Machine-learning estimates, not calculations

{"formula": "ordered zinc-blende InGaAs₂", "sg": "P4̄m2, tetragonal", "case": "F–vacancy pair moving on the As sublattice, q = +3", "xc": "surrogate r2SCAN", "migration barrier [eV]": 2.13}